Substitutional strontium on the silver site in AgBi2InS5 (Cmc21) was studied in ML-HSE06 (remark: further charges may be stable), where its transition level above valence band (+1/0) equals 1.81 eV.
La2FeCo3Ga4 (C222) was studied in ML-r2SCAN, where its shear modulus equals 36.9 GPa.
V (110)/ZnF2 (110) was studied in ML-r²SCAN+rVV10 with HSE06 band edges, where its electron barrier equals 1.34 eV.
Within ML-r²SCAN+rVV10, glassy Si–Hf–Al–O–N (25.7 at.% Si, 8.2 at.% Hf, 1.8 at.% Al, 52.1 at.% O and 12.2 at.% N) (remark: a learned potential made the glass) is found to have a Young's modulus of 103 GPa.
A dilute Sc solute in Rb (Fm-3m) was studied in ML-r2SCAN, where its heat of solution from its element equals 1.39 eV.
Within ML-r²SCAN+D3, glassy SiTeSe (atomic ratio Si:Te:Se = 14:11:75) (remark: a learned potential made the glass) is found to have a formation energy of -0.11 eV/atom.
Within an ML model of a dielectric-dependent hybrid + SOC, SrSnO3/SrZr0.25Ti0.75O3 on PbSnO3(001) (remark: this method failed a lab check) is found to have an electron barrier from the first layer into the second of 0.13 eV.
Within ML-r2SCAN, Zn12ScZrTi4O7N11 (Pc) is found to have a formation energy of -1.36 eV per atom.
Within ML-r²SCAN+rVV10, K2SnAs2S6 (P-3) is found to have a mean electron effective mass of 0.47 electron masses.
The (013) surface of Sn2In2Sc (Immm) was studied in ML-r2SCAN, where its work function equals 4.03 eV.
Within ML-r²SCAN+U+rVV10, POF3 (P-421m) is found to have a formation energy of -2.61 eV per atom.
the (332) Nb4AgSi surface (P4/mcc) was studied in ML-r2SCAN, where its surface energy equals 2.24 J/m².
Within ML-r²SCAN+rVV10, glassy Si–La–Hf–O–N (24 at.% Si, 9.1 at.% La, 8.3 at.% Hf, 20 at.% O and 38.7 at.% N) (remark: a learned potential made the glass) is found to have a density of 5.35 g/cm³.
Ba8SmEu3Co4O24 (Cm) was studied in ML-r²SCAN+U and HSE06, where its static dielectric constant equals 24.6.
Within ML-r²SCAN with HSE06 band edges, substitutional magnesium on the zirconium site in ZrRhAs (F-43m) (defect formation energy minimized over growth conditions) (remark: further charges may be stable) is found to have a formation energy with Fermi level in mid gap of 0.37 eV.
Within ML-r2SCAN, crystalline LaC on amorphous HfO2 (remark: a learned potential made the glass) is found to have a unrelaxed work of separation of 2.94 J/m².